Estimates, from a fitted model

For each compound: ML-estimated band gap [eV]; ML-estimated energy of formation [eV atom⁻¹]; ML-estimated average volume per atom [Å³ per atom]; ML-estimated Debye temperature θ_D [kelvins]; ML-estimated thermal conductivity [W/(m K)]
RbHg$_2$I$_5$: 2.49 -0.66 42 90 0.30
CdNa$_2$Sn$_2$Te$_6$: 1.14 -0.48 34 130 0.54
CuP$_{1.9}$As$_{0.1}$: 1.44 -0.18 16.4 400 2.6
tetragonal ZnCu$_2$GeTe$_{0.8}$S$_{3.2}$ [I$\bar{4}$, tetragonal]: 1.81 -0.50 20 300 2.3
SrMn$_4$(PO$_4$)$_6$: 2.03 -2.37 12.0 530 3.6
tetragonal Ba$_{0.2}$Ca$_{0.8}$SiAs$_2$ [I$\bar{4}$2d, tetragonal]: 1.41 -0.71 24 270 3.0
Mg$_{0.85}$Sn$_{0.15}$O: 4.86 -2.79 10.5 680 4.8
cubic H$_8$IrBr$_6$N$_2$ [Fm$\bar{3}$m, cubic]: 2.15 -0.49 16.1 180 1.2
Ag$_{0.05}$Cu$_{0.95}$RhGeS$_4$: 1.02 -0.51 17.5 320 2.1
Cu$_{2.06}$Mg$_{1.02}$Ge$_{0.57}$Sn$_{0.0041}$Si$_{0.4059}$Se$_4$: 1.80 -0.61 22 260 1.3
Ba$_{0.05}$Cu$_{1.95}$CoO$_3$: 1.25 -0.98 10.4 360 5.4
Li$_{0.5}$Zn$_{0.15}$Ge$_{1.85}$Ga$_{0.5}$N$_3$: 3.46 -0.47 11.7 580 12
NaLaCu$_2$Cl$_2$O$_3$: 1.98 -1.95 16.2 310 2.3
BaSr2WO6: 3.67 -2.96 15.4 320 1.5
Cs$_2$ReC$_2$: 2.11 0.06 30 130 1.8
Co$_3$V$_{1.2}$P$_{0.8}$O$_8$: 2.37 -1.96 11.4 470 2.4
SrCaLi$_2$SiS$_5$: 3.82 -1.73 21 360 1.4
Tb4GaAsS9 [Aea2]: 2.35 -1.72 21 290 0.9
Cd$_{0.06}$Zn$_{0.94}$SiAs$_2$: 1.85 -0.24 22 340 9
rhombohedral CuFe$_{0.25}$Cr$_{0.75}$O$_2$ [R$\bar{3}$m, rhombohedral]: 2.55 -1.66 11.1 440 4.1
CsInCr$_2$O$_8$: 2.43 -1.85 17.8 250 2.3
monoclinic PZn$_2$BrO$_7$ [Pc, monoclinic]: 4.97 -1.49 13.2 350 1.4
Zn$_{0.8}$Ca$_{0.2}$O: 3.50 -2.08 12.7 400 6.7
CeK$_3$Ta$_2$S$_{11}$: 1.87 -1.28 26 200 1.0